Surrogate-model predictions

compound	theory	remark	work of separation [J/m2]
Ir(111)/SiO2(101) (α-cristobalite structure) interface	ML-predicted r2SCAN+rVV10	this method failed a lab check: a work of adhesion's change between two substrates	0.42
film of orthorhombic LaRh(001) on orthorhombic CoGe2(110)	ML-predicted r2SCAN+rVV10	-	2.82
film of rhombohedral Sb(01-15) on orthorhombic TiGe2(010)	ML-predicted r2SCAN+rVV10	-	1.14
Cmcm ZrSi2(010) on Im-3m Na(100)	ML-predicted r2SCAN+rVV10	-	1.2
film of tetragonal Ta2Ni(110) on cubic SrMg(110)	ML-predicted r2SCAN+rVV10	-	2.48
P42/n Hf3Ge(110) on Fm-3m LuS(100)	ML-predicted r2SCAN+rVV10	-	2.74
film of tetragonal MnGa(001) on tetragonal AgGaSe2(110)	ML-predicted r2SCAN+rVV10	this method failed a lab check: work of separation	2.02
P42/n Zr3Ge(100) on I-4 Zr3Te(100)	ML-predicted r2SCAN+rVV10	-	3.34